All results below come from a machine-learned surrogate that estimates what the named method would give; none is a calculation or measurement. Some random noise has been added.

For reference, the estimated r²SCAN relaxed work of separation (impurity left on the energetically preferred surface) for the Pd (001)/ZrO₂ (110) (polar orthorhombic hafnia type) boundary decorated with 9.0e14 silicon atoms per square centimetre (remark: not checked against measurements) is 1.45 J/m2.
The association energy for neutral defects (> 0 is attractive) for C_O-Ba_La in hexagonal La2O3 (P-3m1), according to estimated HSE, is about -0.25 eV.
Note on Cu (001) on Al-terminated 211 MAX-structured V₂AlC (0001) with chromium at 7.0 atoms per nm² between them (remark: not checked against measurements): relaxed interfacial work of separation with estimated r²SCAN is 2.4 J/m2.
With estimated HSE, the E_bind (isolated defects minus complex) for neutral pair from neutral constituents for a vacancy on the As sublattice complexed with a substitutional Br impurity at the As site in CuAu-I ordered In0.5Ga0.5As (P-4m2, compositionally ordered alloy) is 1.21 eV.
The interfacial segregation energy (energy at the preferred interface site, taking the semiconductor interior as zero) for carbon on the Si sublattice at an interface site in the Ni₂Si (Co2Si type)/SiGe (001) stack (remark: an idealized interface), according to estimated r²SCAN, is -0.6 eV.
The estimated r2SCAN+rVV10 prediction for the relaxed film-substrate work of separation of a film of Mo (110) on CrB-structured NbB (111) with 3.9 sulfur atoms per square nanometre at the interface (remark: this method has passed no lab check, and failed one on pairs that react) is 2.43 J/m2.
Q: What is the estimated HSE neutral binding energy (referenced to the two isolated neutral defects, positive if pairing is favoured) for a single fluorine adatom next to iron at a site normally held by Mo in 1L MoSe₂? A: 1.6 eV.
